Estimates, from a fitted model

For each compound: ML-estimated fundamental band gap [eV]; ML-estimated Debye temperature θ_D [K]; ML-estimated modulus of rigidity [gigapascals]; ML-estimated static dielectric constant; ML-estimated room-temperature thermal conductivity [W/m·K]
KYHgSe₃ is 2.41, 175, 17.0, 14.1, 0.82
YNiBi2BrO5 is 2.05, 263, 35.0, 21.4, 1.49
Yb₀.₇Cr₀.₃Se is 1.08, 218, 30.1, 14.4, 1.29
AgAsN₂ is 2.35, 371, 51, 10.8, 4.96
TlFeN₂O₈ is 2.69, 251, 15.5, 8.5, 1.84
Ta₃Cd₄Sb₂Br₃Cl₉ is 1.78, 140, 9.3, 14.9, 0.58
Li₅H₄N₃ is 3.83, 601, 26.2, 7.6, 4.47
Mg₀.₉₅Ca₀.₀₅CN₂ is 5.16, 501, 31.0, 8.4, 8.9